{"formula": "KInPtO4", "sg": "Imma", "xc": "ML-r²SCAN", "isotopically pure average lattice thermal conductivity at 300 K (r2SCAN, BTE) [W/mK]": 10.7}
{"formula": "Ba15CaF24O4", "sg": "Cm", "xc": "ML-HSE06", "high-frequency relative permittivity": 2.34}